{"formula": "Ca₃WO₆ (001) (P2₁/c) covered by Fe (110) (Im3̄m), fit 3", "xc": "ML-r2SCAN+rVV10 with HSE06 band edges", "remark": "this method failed a lab check", "electron barrier [eV]": 0.8}
{"formula": "Pr₂O₂S (011̄1) (P3̄m1) covered by PrB₆ (111) (Pm3̄m)", "xc": "ML-r2SCAN+rVV10 with HSE06 band edges", "remark": "this method failed a lab check; 4f levels left out", "electron barrier [eV]": 1.1}
{"formula": "Im-3m Fe(111) on P63/mmc BN(0001)", "xc": "ML-r2SCAN+rVV10 with HSE06 band edges", "remark": "this method failed a lab check", "electron barrier [eV]": 1.7}
{"formula": "LaSeF (0001) (P6₃/mmc) covered by Zr₂Ni (211) (I4/mcm)", "xc": "ML-r2SCAN+rVV10 with HSE06 band edges", "remark": "this method failed a lab check", "electron barrier [eV]": -0.1}
{"formula": "GeSe (100) (Pnma) covered by TaB (010) (Cmcm)", "xc": "ML-r2SCAN+rVV10 with HSE06 band edges", "remark": "this method failed a lab check", "electron barrier [eV]": 0.3}
{"formula": "P-6m2 NbN(10-10) on Pnma CuSbS2(001)", "xc": "ML-r2SCAN+rVV10 with HSE06 band edges", "remark": "this method failed a lab check", "electron barrier [eV]": 0.9}
{"formula": "TiS₂ (0001) (P3̄m1) covered by VTc (110) (Pm3̄m)", "xc": "ML-r2SCAN+rVV10 with HSE06 band edges", "remark": "this method failed a lab check", "electron barrier [eV]": 0.2}
{"formula": "MgF₂ (100) (P4₂/mnm) covered by CrB (111) (Cmcm)", "xc": "ML-r2SCAN+rVV10 with HSE06 band edges", "remark": "this method failed a lab check", "electron barrier [eV]": 3.1}
{"formula": "Ga₇Te₁₀ (011̄2) (R32) covered by Co (101̄1) (P6₃/mmc)", "xc": "ML-r2SCAN+rVV10 with HSE06 band edges", "remark": "this method failed a lab check", "electron barrier [eV]": 0.9}
{"formula": "CdCN₂ (011̄2) (R3̄m) covered by TaN (100) (Fm3̄m)", "xc": "ML-r2SCAN+rVV10 with HSE06 band edges", "remark": "this method failed a lab check", "electron barrier [eV]": 1.2}
{"formula": "Fm-3m CoSi2(111) on Fm-3m K2PtCl6(100), fit 4", "xc": "ML-r2SCAN+rVV10 with HSE06 band edges", "remark": "this method failed a lab check", "electron barrier [eV]": 1.1}
{"formula": "Ca₃SiO (110) (Pnma) covered by HoHg (111) (Pm3̄m)", "xc": "ML-r2SCAN+rVV10 with HSE06 band edges", "remark": "this method failed a lab check; 4f levels left out", "electron barrier [eV]": 0.6}
{"formula": "Fm-3m Ag(111) on Fm-3m BaO(100)", "xc": "ML-r2SCAN+rVV10 with HSE06 band edges", "remark": "this method failed a lab check", "electron barrier [eV]": 1.6}
{"formula": "CdSiAs₂ (110) (I4̄2d) covered by Nb₃Ge (100) (Pm3̄n)", "xc": "ML-r2SCAN+rVV10 with HSE06 band edges", "remark": "this method failed a lab check", "electron barrier [eV]": 0.7}
{"formula": "InGaO₃ (101̄0) (P6₃/mmc) covered by Ti₅Al₂C₃ (0001) (R3̄m)", "xc": "ML-r2SCAN+rVV10 with HSE06 band edges", "remark": "this method failed a lab check", "electron barrier [eV]": 0.1}
{"formula": "La₂Sn₂O₇ (100) (Fd3̄m) covered by TaN (101̄1) (P6̄2m)", "xc": "ML-r2SCAN+rVV10 with HSE06 band edges", "remark": "this method failed a lab check", "electron barrier [eV]": 0.6}
{"formula": "YTaO₄ (001) (P2/c) covered by AlTi₄N₃ (0001) (P6₃/mmc)", "xc": "ML-r2SCAN+rVV10 with HSE06 band edges", "remark": "this method failed a lab check", "electron barrier [eV]": 1.1}
{"formula": "MgCN₂ (011̄2) (R3̄m) covered by Na (110) (Im3̄m)", "xc": "ML-r2SCAN+rVV10 with HSE06 band edges", "remark": "this method failed a lab check", "electron barrier [eV]": 1.3}
{"formula": "Fm-3m HoAs(100) on I4/mmm Sr2TiO4(001)", "xc": "ML-r2SCAN+rVV10 with HSE06 band edges", "remark": "this method failed a lab check; 4f levels left out", "electron barrier [eV]": 0.3}
{"formula": "P6/mmm ScB2(10-11) on P63/mmc MoS2(0001)", "xc": "ML-r2SCAN+rVV10 with HSE06 band edges", "remark": "this method failed a lab check", "electron barrier [eV]": 0.4}
{"formula": "RbCl (100) (Fm3̄m) covered by MoO₂ (100) (P4₂/mnm)", "xc": "ML-r2SCAN+rVV10 with HSE06 band edges", "remark": "this method failed a lab check", "electron barrier [eV]": 4.6}
{"formula": "P63/mmc Cd(10-11) on P63mc AlN(0001)A", "xc": "ML-r2SCAN+rVV10 with HSE06 band edges", "remark": "this method failed a lab check", "electron barrier [eV]": 2.5}
{"formula": "P3121 IrGe4(0001) on R-3 BaSnF6(10-10)", "xc": "ML-r2SCAN+rVV10 with HSE06 band edges", "remark": "this method failed a lab check", "electron barrier [eV]": 1.1}
{"formula": "Sc₂Si₂O₇ (110) (C2/m) covered by Cr₂AlC (0001) (P6₃/mmc)", "xc": "ML-r2SCAN+rVV10 with HSE06 band edges", "remark": "this method failed a lab check", "electron barrier [eV]": 1.4}
{"formula": "RbLaO₂ (101̄1) (R3̄m) covered by ScTe (101̄0) (P6₃/mmc)", "xc": "ML-r2SCAN+rVV10 with HSE06 band edges", "remark": "this method failed a lab check", "electron barrier [eV]": 2.2}
{"formula": "Fm-3m Ir2P(100) on P4/nmm NdSF(001)", "xc": "ML-r2SCAN+rVV10 with HSE06 band edges", "remark": "this method failed a lab check; 4f levels left out", "electron barrier [eV]": -0.1}
{"formula": "TeO₂ (101) (P4₁2₁2) covered by TiSe₂ (0001) (P3̄m1)", "xc": "ML-r2SCAN+rVV10 with HSE06 band edges", "remark": "this method failed a lab check", "electron barrier [eV]": 2.6}
{"formula": "RuSi (100) (P2₁3) covered by PtSn (101̄0) (P6₃/mmc)", "xc": "ML-r2SCAN+rVV10 with HSE06 band edges", "remark": "this method failed a lab check", "electron barrier [eV]": 0.4}
{"formula": "Mg₂SiO₄ (100) (Pnma) covered by Ti₃Al (0001) (P6₃/mmc)", "xc": "ML-r2SCAN+rVV10 with HSE06 band edges", "remark": "this method failed a lab check", "electron barrier [eV]": 2.0}
{"formula": "ThOSe (001) (P4/nmm) covered by NdSb (100) (Fm3̄m)", "xc": "ML-r2SCAN+rVV10 with HSE06 band edges", "remark": "this method failed a lab check; 4f levels left out", "electron barrier [eV]": -0.2}
{"formula": "Cmcm CaAg(001) on P3121 BiPO4(0001)", "xc": "ML-r2SCAN+rVV10 with HSE06 band edges", "remark": "this method failed a lab check", "electron barrier [eV]": 1.5}
{"formula": "GeS (100) (Pnma) covered by Co₂Si (001) (Pnma)", "xc": "ML-r2SCAN+rVV10 with HSE06 band edges", "remark": "this method failed a lab check", "electron barrier [eV]": 0.8}